1. SrF2(110) [Fm-3m]/HfO2(100) [P4_2/nmc]: ML-r2SCAN+rVV10 with HSE06 band edges VBM of SrF2 relative to HfO2 -2.88 eV
2. CaTiO3(010) [Pnma]/ZnSe(100) [F-43m]: ML-r2SCAN+rVV10 with HSE06 band edges VBM of CaTiO3 relative to ZnSe -1.87 eV